Estimates from a network trained on simulations for materials that may not exist (not calculations):

When the SiGe (Ge content 50%)/Al0.5Ga0.5As0.25Sb0.75 interface on Si0.5Ge0.5(001) is calculated with ML-HSE06+SOC (remark: this method failed a lab check), the conduction band offset E_c(second layer) − E_c(first layer) is 0.08 eV.
We ran ML-HSE06+SOC on the InP/ZnCdS (Zn content 6.25%) interface on InP(001) (remark: this method failed a lab check) and found that its conduction band offset E_c(second layer) − E_c(first layer) is -0.16 eV.
When the GaAsP (P content 18.75%)/GaPSb (Sb content 12.5%) interface on AlAs(001) is calculated with ML-HSE06+SOC (remark: this method failed a lab check), the conduction band offset E_c(second layer) − E_c(first layer) is 0.03 eV.
When the SiGe (Ge content 6.25%)/CdMgS (Cd content 37.5%) interface on Si0.03125Ge0.96875(110) is calculated with ML-HSE06+SOC (remark: this method failed a lab check), the conduction band offset E_c(second layer) − E_c(first layer) is 0.22 eV.
When the InAlN (In content 6.25%)/In0.0625Al0.8125Ga0.125N interface on In0.0625Al0.9375N(10−10) is calculated with ML-HSE06+SOC (remark: this method failed a lab check), the conduction band offset E_c(second layer) − E_c(first layer) is -0.18 eV.
When the GeSn (Sn content 6.25%)/GaAsSb (Sb content 25%) interface on Ge(110) is calculated with ML-HSE06+SOC (remark: this method failed a lab check), the conduction band offset E_c(second layer) − E_c(first layer) is 0.15 eV.
We ran ML-HSE06+SOC on the AlSb/In0.25Al0.75As0.3125Sb0.6875 interface on InP(001) (remark: this method failed a lab check) and found that its conduction band offset E_c(second layer) − E_c(first layer) is 0.06 eV.
When GaN/In0.3125Al0.4375Ga0.25N on Al0.1875Ga0.8125N(0001) is calculated with ML-HSE06+SOC (remark: this method failed a lab check), the conduction band offset E_c(second layer) − E_c(first layer) is -0.43 eV.
We ran ML-HSE06+SOC on the AlGaN (Al content 43.75%)/In0.25Al0.5625Ga0.1875N interface on Al0.4375Ga0.5625N(10−10) (remark: this method failed a lab check) and found that its conduction band offset E_c(second layer) − E_c(first layer) is -0.61 eV.
We ran ML-HSE06+SOC on the Al0.1875Ga0.8125As0.0625Sb0.9375/ZnTe interface on ZnTe(001) (remark: this method failed a lab check) and found that its conduction band offset E_c(second layer) − E_c(first layer) is 0.52 eV.
When the ZnSe/Al0.6875Ga0.3125As0.625P0.375 interface on GaAs(001) is calculated with ML-HSE06+SOC (remark: this method failed a lab check), the conduction band offset E_c(second layer) − E_c(first layer) is 0.10 eV.
We ran ML-HSE06+SOC on the ZnCdSe (Zn content 18.75%)/CdS interface on InP(001) (remark: this method failed a lab check) and found that its conduction band offset E_c(second layer) − E_c(first layer) is 0.02 eV.
When In0.625Ga0.375P/In0.0625Ga0.9375As on GaAs(001) is calculated with ML-HSE06+SOC (remark: this method failed a lab check), the conduction band offset E_c(second layer) − E_c(first layer) is -0.12 eV.
When the In0.0625Al0.4375Ga0.5N/GaN interface on GaN(0001) is calculated with ML-HSE06+SOC (remark: this method failed a lab check), the conduction band offset E_c(second layer) − E_c(first layer) is -0.30 eV.
When the ZnCdSe (Zn content 62.5%)/AlAs interface on In0.625Al0.375As(001) is calculated with ML-HSE06+SOC (remark: this method failed a lab check), the conduction band offset E_c(second layer) − E_c(first layer) is 0.42 eV.
We ran ML-HSE06+SOC on the GaAsSb (Sb content 50%)/In0.1875Al0.5Ga0.3125As0.25Sb0.75 interface on InAs0.875P0.125(001) (remark: this method failed a lab check) and found that its conduction band offset E_c(second layer) − E_c(first layer) is 0.61 eV.